Surrogate-model predictions

ML-estimated HSE06 gives B on Hf's site next to Li on Hf's site in monoclinic HfO2 [P21/c] (remark: shallow levels aren't counted) a -2/-4 level relative to the VBM of 2.22 eV.